Surrogate-model predictions for possibly hypothetical materials

β-Al1.25In0.25Ga0.5O3/β-Al1.25Ga0.75O3 on β-Al1.5Ga0.5O3(010) / an ML model of a dielectric-dependent hybrid + spin-orbit coupling (remark: this method failed a lab check) / band offset CBM(second layer) − CBM(first layer): 0.68 eV